Surrogate-model predictions

Formula, Space group, System, Functional, Result
monoclinic HfO₂, "P2₁/c, no. 14", Beᵢ–Mnᵢ pair, ML-estimated HSE06, pair binding energy for Beᵢ•• + Mnᵢ••• ⇌ (Beᵢ–Mnᵢ)••••• (energy cost of separating the pair) -0.94 eV
α-Al₂O₃, -, Sn_Al–Sn_Al pair, estimated HSE06, pair binding energy for neutral defects (energy cost of separating the pair) 1.2 eV